A machine-learned model estimated all of the following values to approximate the stated functional; they are not calculations or measurements. Some random noise has been added.

For the relaxed work of separation of Sn(100)/ReB2(11-20) (rhenium diboride structure) with N at 1.25 monolayer coverage between film and substrate (remark: not checked against measurements), ML-estimated r2SCAN yields 0.80 J/m².
According to ML-estimated r2SCAN, the separation energy per unit area (after relaxation, impurity kept on the side that minimizes the energy) for Na(110) on CrB-type TaB(111) with 1/2 ML of S where the two meet (remark: not checked against measurements) equals about 1.21 J/m².
Turning to Ag(111)/B-ended aluminium diboride-type HfB2(0001) with C at a coverage of 0.44 ML between film and substrate (remark: this method has passed no lab check, and failed one on pairs that react), the ML-estimated r2SCAN+rVV10 relaxed work of adhesion amounts to 1.4 J/m².
ML-estimated r2SCAN | the Ta(110)/BaO(110) (rock salt structure) interface after the addition of O at a coverage of 0.41 ML (remark: not checked against measurements) | film-substrate work of separation (including relaxation, with the impurity remaining on the surface where it is more stable) | about 1.11 J/m²
Question: For the Ba(110)/TaN-ended ε-Fe2N-type Ta2N(10-11) interface after the addition of 9.9 atoms of Si per square nanometre (remark: this method has passed no lab check, and failed one on pairs that react), what is the relaxed work of separation (impurity left on the energetically preferred surface) in ML-estimated r2SCAN+rVV10? Answer: 2.0 J/m².
Property: work of separation (relaxed, with the impurity staying on whichever surface gives the lower energy); system: Cu(111) bonded to Pd2Si(10-11) (Fe2P structure) with an amount of Si equivalent to 3/4 ML in between (remark: this method has passed no lab check, and failed one on pairs that react); ML-estimated r2SCAN+rVV10 value: 2.13 J/m2.
For reference, the ML-estimated r2SCAN+rVV10 relaxed interfacial work of separation for an overlayer of Al(001) on HfSi2(111) (C49 structure) with 3.9 atoms of B per square nanometre at the buried interface (remark: this method has passed no lab check, and failed one on pairs that react) is 2.10 J/m².
Next is the Al3Sc(111)/Al-ended 211 MAX-type Ta2AlC(0001) boundary decorated with 6.6e14 Ti atoms per square centimetre (remark: not checked against measurements), where ML-estimated r2SCAN puts the work of separation after relaxation at about 2.8 J/m².
With the ML-estimated r2SCAN+rVV10 functional, the relaxed film-substrate work of separation for the interface between Sn(100) and ζ-Fe2N-type W2C(111) containing 5.1e14 C atoms per square centimetre (remark: this method has passed no lab check, and failed one on pairs that react) works out to 1.7 J/m².
Method: ML-estimated r2SCAN+rVV10; property: interfacial work of separation; structure: the interface between Cd(0001) and tetragonal zirconia-type ZrO2(101) containing 0.92 ML of F (remark: this method failed a lab check: a work of adhesion's change between two substrates); value: about 1.2 J/m2.
The entry for TiN(001) on Si-ended A15-type V3Si(111) with 1/3 ML of Mn trapped beneath the film (remark: not checked against measurements) records the ML-estimated r2SCAN relaxed film-substrate work of separation as 2.5 J/m2.
Here the separation energy per unit area (after relaxation, impurity kept on the side that minimizes the energy) for Cu3Au(111) on IrO2(101) (rutile structure) with S at 11.2 atoms per nm² between them (remark: not checked against measurements) is given by ML-estimated r2SCAN as 0.6 J/m².
Within the ML-estimated r2SCAN+rVV10 approximation, the work of separation (relaxed, with the impurity staying on whichever surface gives the lower energy) for the Co(0001)/rock salt-type TiC(110) interface with 5.7 atoms of N per square nanometre (remark: this method has passed no lab check, and failed one on pairs that react) takes the value about 3.5 J/m2.
ML-estimated r2SCAN+rVV10 predicts the relaxed work of separation (impurity left on the energetically preferred surface) for an interface holding Al at a dose of 6.4e14 cm^-2 between NiAl(110) and MgF2(100) (rutile structure) (remark: this method failed a lab check: a work of adhesion's change between two substrates) to be 0.7 J/m2.
What does ML-estimated r2SCAN+rVV10 give for the relaxed work of separation (cost per unit area of detaching the film, with the impurity on the more favourable face) of the interface between Cr(110) and Pb-ended tetragonal perovskite-type PbTiO3(100) containing a sheet density of 6.1e14 N atoms per cm² (remark: this method failed a lab check: a work of adhesion's change between two substrates)? 1.1 J/m2.
